Compound & Symmetry & System & Method & Remark & Result \\
\hline
VTe2/monolayer BiOI contact & - & - & ML-r2SCAN+rVV10 with HSE06 band edges & this method failed a lab check & electron barrier 0.0 eV \\
hexagonal silver & P6_3/mmc, No. 194 & dilute Ca solute & ML-r²SCAN & - & heat of solution from its element -0.4 eV \\
orthorhombic Mg3BaO4 & Pmmm, No. 47 & - & ML-r²SCAN & without LO-TO splitting & top optical phonon 622 cm-1 \\
junction between Hg0.5Zn0.5S and In0.5Al0.1875Ga0.3125As grown on MgS(001) & - & - & ML-HSE06 + SOC & this method failed a lab check & hole barrier from the first layer into the second -1.0 eV \\
orthorhombic MoNi9Hf3O18 & Pmma, No. 51 & - & ML-r2SCAN+U+rVV10 & - & bulk modulus 176 GPa \\
(1-10)-oriented triclinic Y8Si3Hg6Te18S8 surface & P1, No. 1 & - & ML-r2SCAN+rVV10 & - & ionization energy 5.3 eV \\
amorphous Te0.76Ti0.24O1.66N0.226 & - & - & ML-r2SCAN+rVV10 & a learned potential made the glass & Young's modulus 53 GPa \\
Pm-3m BaZrO3(100) on F-43m ZnSe(110) & - & - & ML-r2SCAN+rVV10 with HSE06 band edges & - & valence offset (film less substrate) -1.4 eV \\
Ti4O5(101) on CuAlSe2(110) & - & - & ML-r2SCAN+rVV10 & this method failed a lab check & work of separation 2.2 J/m² \\
(103)-oriented tetragonal Os10Ta3Hf2Sc5 surface & I4/mmm, No. 139 & - & ML-GGA-PBEsol & - & surface energy 3.2 J/m2 \\
amorphous 78.1Bi2O3-12.4La2O3-9.5BaO (mol%) & - & - & ML-r2SCAN with HSE06's shift & a learned potential made the glass; this method failed a lab check & predicted Tauc gap 3.0 eV \\
(010)-oriented orthorhombic ZnMgS2 surface & Pmn2_1, No. 31 & - & ML-r2SCAN+rVV10 & - & ionization energy 6.7 eV \\
tetragonal RhRuGe3 & P-4c2, No. 116 & - & ML-r²SCAN & - & mean linear thermal expansion at 300 K 10 ppm/K \\
triclinic BiSb2AsO6 & P-1, No. 2 & 300 K & ML-r²SCAN & - & isotopically pure lattice thermal conductivity 1.3 W/(m K) \\
rhodium & - & migration of the rhodium interstitial, path: the easiest & ML-r2SCAN on a learned potential's paths & - & migration barrier 0.5 eV \\
monoclinic Ba6P2S3 & C2/m, No. 12 & - & ML-r²SCAN & - & mean electron mass 0.6 m_e \\
Si23As3Ag42Ga32 glass & - & - & ML-r2SCAN+rVV10 & a learned potential made the glass & density 6.9 g/cm³ \\
triclinic TiN2O6 & P-1, No. 2 & - & ML-HSE & - & predicted band gap 3.6 eV \\
monolayer ZrNCl on Ag(111) & - & - & ML-r2SCAN+rVV10 with HSE06 band edges & this method failed a lab check & electron barrier 0.1 eV \\
cubic mercury selenide & F-43m, No. 216 & - & ML-r²SCAN & without LO-TO splitting & top optical phonon 134 cm-1 \\
Ca2Zn15Ga2 & R-3m & - & ML-r²SCAN & - & shear modulus 52 GPa \\
trigonal Pt3Pd2Co3 & P3_1, No. 144 & - & ML-r²SCAN & - & bulk modulus 215 GPa \\
(001)-oriented monoclinic cobalt(II) iodate surface & P2_1, No. 4 & from the bulk band edges & ML-r²SCAN & - & ionization energy 6.3 eV \\
tetragonal Ca2Rb3I2F5 & I4/mmm, No. 139 & - & ML-r2SCAN+rVV10 & - & mean electron mass 0.4 m_e \\